Machine-learning estimates, not calculations

* Cmce CoGe$_2$ (201) with a Pm$\bar{3}$m NdHg (100) overlayer: surrogate r2SCAN+rVV10 interface separation energy 2.77 J m-2
* Pm$\bar{3}$m BaNbO$_3$ (100) with a P6$_3$/mmc Cd (0001) overlayer: surrogate r2SCAN+rVV10 interface separation energy 0.97 J m-2
* Fm-3m Ni(111) on Pnma YCuS2(100): surrogate r2SCAN+rVV10 (remark: this method failed a lab check: work of separation) interface separation energy 1.76 J m-2
* R-3m SrZrN2(10-14) on R-3m NaRhO2(10-14): surrogate r2SCAN+rVV10 interface separation energy 1.14 J m-2
* Fd$\bar{3}$m LaRh$_2$ (111) with a Fm$\bar{3}$m Co$_2$MnSi (111) overlayer: surrogate r2SCAN+rVV10 interface separation energy 3.21 J m-2
* I4/mmm Ba$_2$ZnN$_2$ (101) with a Cmcm HfTe$_5$ (010) overlayer: surrogate r2SCAN+rVV10 (remark: this method failed a lab check: work of separation) interface separation energy 0.55 J m-2
* P2$_1$/m PbTi$_3$O$_7$ (100) with a Pm$\bar{3}$m LaZn (100) overlayer: surrogate r2SCAN+rVV10 (remark: this method failed a lab check: work of separation) interface separation energy 2.37 J m-2
* R$\bar{3}$m Sb$_2$Te$_3$ (0001) with a Pm$\bar{3}$m LaSn$_3$ (111) overlayer: surrogate r2SCAN+rVV10 (remark: this method failed a lab check: work of separation) interface separation energy 0.55 J m-2
* Fd$\bar{3}$m LaNi$_2$ (100) with a Pm$\bar{3}$m ScRh$_3$ (110) overlayer: surrogate r2SCAN+rVV10 interface separation energy 3.7 J m-2
* I4/mmm In(110) on P6222 NbSi2(10-10): surrogate r2SCAN+rVV10 interface separation energy 2.03 J m-2
* F$\bar{4}$3m ZnSe (100) with a Pm$\bar{3}$m YbPd (110) overlayer: surrogate r2SCAN+rVV10 (remark: this method failed a lab check: work of separation) interface separation energy 1.59 J m-2
* Cmcm TlI (001) with a Fm$\bar{3}$m NbN (100) overlayer: surrogate r2SCAN+rVV10 (remark: this method failed a lab check: work of separation) interface separation energy 0.71 J m-2